P-3m1 ZrS2(0001) on P3121 AlPO4(0001) by ML-r2SCAN+rVV10 with HSE06 band edges → valence offset (film less substrate) 1.51 eV